To the reader: each result here is what a machine-learned model estimates the named functional would give, not a calculation or measurement. Some random noise has been added.

Entry for the TiN(001)/baddeleyite-type HfO2(111) interface with F at a coverage of 0.17 ML (remark: not checked against measurements): surrogate r2SCAN film-substrate work of separation (including relaxation, with the impurity remaining on the surface where it is more stable) = 0.92 J/m2.
The work of separation (relaxed, with the impurity staying on whichever surface gives the lower energy) that surrogate r2SCAN+rVV10 assigns to Ag(111) on C49-type TiSi2(001) with a sheet density of 9.8e14 B atoms per cm² trapped beneath the film (remark: this method has passed no lab check, and failed one on pairs that react) is 1.98 J/m².
For the Ir(111)/CaWO4(001) (scheelite structure) junction incorporating an amount of C equivalent to 1/2 ML (remark: this method failed a lab check: a work of adhesion's change between two substrates), the surrogate r2SCAN+rVV10 impurity-modified work of separation is 0.4 J/m².
For the interfacial work of separation of the Al(111)/C49-type TiSi2(010) interface with a sheet density of 3.2e14 H atoms per cm² (remark: not checked against measurements), surrogate r2SCAN yields about 1.9 J/m².
Based on surrogate r2SCAN+rVV10, the relaxed work of separation (cost per unit area of detaching the film, with the impurity on the more favourable face) for the Cu(111)/B-ended aluminium diboride-type HfB2(0001) interface with N at 1/4 monolayer coverage (remark: this method has passed no lab check, and failed one on pairs that react) is estimated at 2.78 J/m².
Note on Rh(001) on HfO2(-111) (baddeleyite structure) with 9.2 atoms/nm² of F between them (remark: not checked against measurements): relaxed work of separation (impurity left on the energetically preferred surface) with surrogate r2SCAN is 1.1 J/m2.
For the CuZn(110)/Zr-ended 211 MAX-type Zr2SnC(0001) boundary decorated with B at 1/4 monolayer coverage (remark: not checked against measurements), the film-substrate work of separation (including relaxation, with the impurity remaining on the surface where it is more stable) expected from surrogate r2SCAN is 3.71 J/m2.
The surrogate r2SCAN+rVV10 prediction for the relaxed interfacial work of separation of In(101) on Sr-ended SrVO3(001) (cubic perovskite structure) with 6.9e14 N atoms per square centimetre trapped beneath the film (remark: this method has passed no lab check, and failed one on pairs that react) is about 0.5 J/m2.
The relaxed work of separation for TaN(10-11) (ε-TaN structure) covered first with Si at a dose of 2.7e14 cm^-2 and then with Sb(0001) (remark: this method has passed no lab check, and failed one on pairs that react), according to surrogate r2SCAN+rVV10, is 0.9 J/m2.
